Learned estimates of DFT results (not simulated directly).

Crystal  Space group  Method  Remark  Result
Sc3AsSe6  Cm, No. 8  ML-r²SCAN+rVV10  -  electron effective mass 0.62 m_e
Ag0.5K0.5NbO3/BaTi0.5Zr0.5O3 heterojunction, coherently strained to (001)-oriented SrZr0.25Hf0.75O3  -  an ML model of a dielectric-dependent hybrid+SOC  this method failed a lab check  hole barrier from the first layer into the second 0.43 eV
W18Pt12Pd2Ti3Ta7  P4/mmm, No. 123  ML-r²SCAN, quasi-harmonic to first order  -  mean linear thermal expansion at 300 K by r2SCAN 6.3 10⁻⁶/K
Sr3Sc/amorphous hafnium oxide  -  ML-r²SCAN  a learned potential made the glass; this method failed a lab check  effective work function 3.23 eV